# Output of a DFT surrogate for known or invented materials (not first-principles results)

GeAs2 (Pbam), at 300 K / ML-r²SCAN+rVV10 / lattice thermal conductivity κl in the absence of isotopic disorder 11 W/m-K
CuHg2ScSe4 (I-4), Sc vacancy, in the growth that favours it most / ML-r²SCAN+rVV10 with HSE06 band edges (remark: further charges may be stable) / energy of defect formation with the Fermi level at the gap centre 1.5 eV
trigonal CaAg6Ge2 (10-10) surface (P-3m1, trigonal) / ML-r2SCAN / E_surf 0.9 J/m2
La3ScS6 (P21/m), at 300 K / ML-r²SCAN+rVV10 / lattice thermal conductivity κl in the absence of isotopic disorder 2.4 W/m-K
orthorhombic BaNiCuSe2 (Cmme, orthorhombic) / ML-HSE06 / predicted E_gap 0.2 eV
Be(0001)/LaScO3(010) interface / ML-r²SCAN+rVV10 with HSE06 band edges / electron injection barrier 2.8 eV
F-43m DyNiSb(100) on P4/nmm ThOTe(001) / ML-r²SCAN+rVV10 with HSE06 band edges (remark: 4f levels left out) / valence band offset ΔEv (positive if lower in the substrate) 0.8 eV
non-crystalline gallium-germanium-antimony-selenium (19 at.% Ga, 21 at.% Ge, 15 at.% Sb and 45 at.% Se) / ML-r²SCAN with HSE06's shift (remark: a learned potential made the glass; this method failed a lab check) / predicted Tauc optical gap 0.8 eV
monoclinic SnB3O6 (P2_1/c, monoclinic) / ML-r2SCAN / me* 4 m_0
trigonal CsNaMg8Sb2S6 (P-3m1, trigonal) / ML-HSE06 / predicted E_gap 1.2 eV
triclinic LaAgOS (P1, triclinic), temperature: 300 / ML-r²SCAN+rVV10 / isotopically pure average lattice thermal conductivity at 300 K (r2SCAN, BTE) 1.4 W/m-K
orthorhombic Ga2SbN3 (100) surface (Cmc2_1, orthorhombic) / an ML model of the study of adsorption in HSE06+D4 (starting from r²SCAN+rVV10's structures) / ΔE_ads of S (HSE06-D4) 0.3 eV
rhombohedral Sb4Te3S3 (11-20) surface (R3m, rhombohedral) / ML-r2SCAN / energy of adsorption of CO (r²SCAN meta-GGA) -0.2 eV
orthorhombic RbNb4Cl11 (Pmma, orthorhombic) / ML-r2SCAN / modulus of elasticity in shear 14 GPa
monoclinic Ca2MoScO6 (C2, monoclinic) / ML-r2SCAN / isotopically pure average lattice thermal conductivity at 300 K (r2SCAN, BTE) 5 W/m-K
Fm-3m Ag(111) on Pna21 CdP2(010) / ML-r²SCAN+rVV10 (remark: this method failed a lab check) / ideal work of separation 1.1 J/m2
tetragonal YBi4Ir2Pd (P4/mmm, tetragonal) / ML-r²SCAN+rVV10 / plasma energy ħω_p 3.9 eV
cubic LaH2(110) grown on hexagonal Pt2Ge(11-21) / ML-r²SCAN+rVV10 (remark: this method failed a lab check) / ideal work of separation 2.6 J/m2
Rh(001)/LaPO4(001) interface / ML-r²SCAN+rVV10 with HSE06 band edges / electron injection barrier 3.7 eV
monoclinic La3KSiS7 (C2/c, monoclinic), T = 300 K / ML-r2SCAN / lattice thermal conductivity κl in the absence of isotopic disorder 1.6 W/m-K
amorphous SiO2/HfO2 gate stack with 10.9×10¹⁴ cations/cm² in its 50% Nd–50% Ta oxide dipole layer / ML-r2SCAN (remark: a learned potential made the glass; this method failed a lab check; the HfO2 is largely crystalline) / threshold voltage shift -0.30 V
tetragonal CsRb2GeF7 (110) surface (P4/mbm, tetragonal) / ML-r2SCAN / E_surf 0.3 J/m2
amorphous Si0.54Ta0.46O1.21N0.68 / ML-HSE06 (remark: a learned potential made the glass) / predicted bandgap energy with band tails included 3.2 eV
monoclinic Rb4SnSiS6 (010) surface (Cm, monoclinic) / ML-r2SCAN / ionization energy 4.2 eV